Estimated by a model fitted to DFT

Task: estimate the ML-predicted r2SCAN+rVV10 result for cubic Cu (111) grown on hexagonal Pt₂Ge (10-11).
Answer: work of separation (WoS) 3.04 J/m2

Task: estimate the ML-predicted r2SCAN+rVV10 result for tetragonal NbRu (101) grown on cubic ZrRu (100).
Answer: work of separation (WoS) 4.95 J/m2

Task: estimate the ML-predicted r2SCAN+rVV10 result for trigonal TiTe₂ (0001) grown on orthorhombic CuSe₂ (001).
Answer: work of separation (WoS) 0.3 J/m2

Task: estimate the ML-predicted r2SCAN+rVV10 result for orthorhombic SrSn (010) grown on cubic YB₆ (111).
Answer: work of separation (WoS) 0.99 J/m2

Task: estimate the ML-predicted r2SCAN+rVV10 result for P63mc ZnS(0001)A on P-3m1 CaI2(0001).
Answer: work of separation (WoS) 0.17 J/m2

Q: What does ML-predicted r2SCAN+rVV10 give for I4/mmm TiAl3(101) on Fd-3m MgCu2(111)?
A: The work of separation (WoS) is 3.21 J/m2.

Task: estimate the ML-predicted r2SCAN+rVV10 result for cubic ScF₃ (110) grown on orthorhombic AlInN₂ (100) [wurtzite (11-20)].
Answer: work of separation (WoS) 1.9 J/m2

Q: What does ML-predicted r2SCAN+rVV10 give for hexagonal Tl (0001) grown on orthorhombic Mg₂SiO₄ (100) (remark: this method failed a lab check: work of separation)?
A: The work of separation (WoS) is 0.64 J/m2.

Q: What does ML-predicted r2SCAN+rVV10 give for P4/mmm MnPt(101) on P-6m2 MoP(0001)?
A: The work of separation (WoS) is 4.25 J/m2.

Task: estimate the ML-predicted r2SCAN+rVV10 result for rhombohedral MgTiO₃ (0001) grown on monoclinic ZnV₂O₆ (201).
Answer: work of separation (WoS) 1.11 J/m2

Task: estimate the ML-predicted r2SCAN+rVV10 result for I4/mmm Ca4As2O(001) on Pm-3m PbTiO3(100).
Answer: work of separation (WoS) 1.1 J/m2

Q: What does ML-predicted r2SCAN+rVV10 give for hexagonal C (0001) grown on monoclinic Zn₂V₂O₇ (110) (remark: this method failed a lab check: work of separation)?
A: The work of separation (WoS) is 0.28 J/m2.